Estimates, from a fitted model

# ML-estimated heat of formation [eV/atom]; ML-estimated compression modulus [GPa]
SbO₄: -0.68 41.9
Gd₂Hf₃N₆: -1.8 183
Sc₂Si₄Cu₂O₁₃: -2.9 116
Zr2Te5O16: -1.9 45.2
Mg₃Y₆GeH₂₈: -0.43 61
Cs8GeTe6 [F-43m]: -1.1 12.3
Zn₀.₂₈Mn₂.₇₂O₄: -2.0 177
GdCo₃: -0.20 115